{"formula": "magnesium indium nitride (Mg3InN3)", "sg": "Cmcm, orthorhombic", "case": "(001) face, from the bulk band edges", "xc": "ML-hybrid DFT (HSE06)", "ionization energy [eV]": 4.63}
{"formula": "Nd2SiSnMoSe8", "sg": "C2, monoclinic", "xc": "ML-r2SCAN+rVV10", "shear modulus [GPa]": 19.8}
{"formula": "(001) ErOI surface", "sg": "P4/nmm, tetragonal", "xc": "ML-DFT (r2SCAN)", "remark": "4f levels left out", "ionization energy [eV]": 6.70}
{"formula": "Nb2Cs6GeTe7", "sg": "P1, triclinic", "xc": "ML-r2SCAN+rVV10", "shear modulus [GPa]": 4.84}
{"formula": "ZnNi2Sn4Pd4", "sg": "Pm", "xc": "ML-DFT (r2SCAN)", "plasma frequency [eV]": 4.83}
{"formula": "TaZr2LiC2O2", "sg": "P4/mmm, tetragonal", "xc": "ML-hybrid DFT (HSE06)", "estimated band gap [eV]": 0.00}
{"formula": "CuBaOF", "sg": "P4/nmm, tetragonal", "case": "O vacancy (VO)", "xc": "ML-r2SCAN with HSE06 band edges", "remark": "further charges may be stable", "transition level above valence band (0/-1) [eV]": 2.41}
{"formula": "zinc indium gallium oxide (Zn10InGa3O16)", "sg": "P2/m, monoclinic", "xc": "ML-DFT (r2SCAN)", "estimated band gap [eV]": 1.45}
{"formula": "SrBeTe2", "sg": "Pna21", "xc": "ML-HSEsol", "electronic permittivity": 5.97}
{"formula": "1L-MoTe2 on a Fe(110) electrode", "xc": "ML-r2SCAN+rVV10 with HSE06 band edges", "remark": "this method failed a lab check", "electron barrier [eV]": 0.67}
{"formula": "Cu5Au3Hf", "sg": "P4/nmm", "case": "(102) surface", "xc": "an ML model of the study of adsorption in HSE06+D4 (starting from r2SCAN's structures)", "adsorption energy of O by HSE06+D4 [eV]": -1.29}
{"formula": "CdSe0.8125Te0.1875–In0.5625Ga0.4375As heterointerface grown on InSb(001)", "xc": "ML-HSE06 + spin-orbit coupling", "remark": "this method failed a lab check", "hole barrier from the first layer into the second [eV]": -0.71}
{"formula": "Rh5ZnAl4", "sg": "P4/mmm", "case": "(001) surface", "xc": "ML-DFT (r2SCAN)", "surface energy [J/m²]": 2.22}
{"formula": "HgSbSeO2F6", "sg": "P21/c, monoclinic", "xc": "ML-DFT (r2SCAN)", "static dielectric constant": 6.55}
{"formula": "La4SbO4I", "sg": "Cmmm, orthorhombic", "xc": "ML-DFT (r2SCAN)", "electronic permittivity": 6.72}
{"formula": "Cu4Si3O10", "sg": "I41/amd, tetragonal", "xc": "ML-r2SCAN+U", "formation energy [eV per atom]": -1.99}
{"formula": "amorphous Hf44Al42Ti14 oxide", "xc": "ML-r2SCAN+rVV10", "remark": "a learned potential made the glass", "formation energy [eV/atom]": -3.48}
{"formula": "Ir2CuZn3", "sg": "Cmmm", "xc": "ML-DFT (r2SCAN)", "phonon-limited resistivity at 300 K [μΩ cm]": 6.7}
{"formula": "glassy TaAlTeHfOx (Ta:Al:Te:Hf = 48:36:10:6)", "xc": "ML-r2SCAN+rVV10", "remark": "a learned potential made the glass", "density [g/cm³]": 6.31}
{"formula": "nickel aluminum chromium oxide (NiAlCrO4)", "sg": "P41, tetragonal", "case": "(110) face, from the bulk band edges", "xc": "ML-r2SCAN+U", "ionization energy [eV]": 5.56}
{"formula": "ZnSn2O5", "sg": "Cmcm", "case": "Li on Zn's site", "xc": "ML-r2SCAN with HSE06 band edges", "remark": "further charges may be stable", "transition level above valence band (0/-1) [eV]": 0.98}
{"formula": "Sr9W4O21", "sg": "R-3c", "case": "W vacancy", "xc": "ML-DD-RSH-CAM", "remark": "further charges may be stable", "transition level above valence band (0/-1) [eV]": 3.16}
{"formula": "Ga3LaO6", "sg": "R-3", "case": "Ga on La's site, in the growth that favours it most", "xc": "ML-r2SCAN with HSE06 band edges", "remark": "further charges may be stable", "formation energy with Fermi level in mid gap [eV]": 1.50}
{"formula": "hafnium nickel copper silicide (Hf2NiCu3Si4)", "sg": "P-4m2, tetragonal", "xc": "ML-DFT (r2SCAN)", "shear modulus [GPa]": 75}
{"formula": "Bi2ZnTaSbO9", "sg": "C2/m, monoclinic", "xc": "ML-hybrid DFT (HSE06)", "estimated band gap [eV]": 3.90}
{"formula": "thulium chromium sulfide (TmCrS3)", "sg": "P6322, hexagonal", "case": "Eu-on-Tm substitution (EuTm)", "xc": "ML-DD-RSH-CAM", "remark": "further charges may be stable; 4f levels left out", "transition level above valence band (+1/0) [eV]": 0.03}
{"formula": "AlSb–In0.9375Ga0.0625As0.8125Sb0.1875 heterointerface grown on GaSb(001)", "xc": "ML-HSE06 + spin-orbit coupling", "remark": "this method failed a lab check", "electron barrier from the first layer into the second [eV]": -1.36}
{"formula": "Y", "sg": "Im-3m, cubic", "case": "dilute-limit Cu incorporation", "xc": "ML-DFT (r2SCAN)", "heat of solution from its element [eV]": 0.40}
{"formula": "BeHf/amorphous ZrO2 stack", "xc": "ML-DFT (r2SCAN)", "remark": "a learned potential made the glass", "unrelaxed work of separation [J/m²]": 4.29}
{"formula": "yttrium ruthenium oxide (YRuO2)", "sg": "P63/mmc, hexagonal", "case": "(10-11) face", "xc": "ML-r2SCAN+rVV10", "work function [eV]": 3.58}
{"formula": "Pnma YF3(010) on F-43m GaN(110)", "xc": "ML-r2SCAN+rVV10", "remark": "this method failed a lab check", "work of separation [J/m²]": 0.88}
{"formula": "Pnma NiSi(001) on Im-3 IrAs3(100)", "xc": "ML-r2SCAN+rVV10 with HSE06 band edges", "remark": "this method failed a lab check", "electron barrier [eV]": 1.08}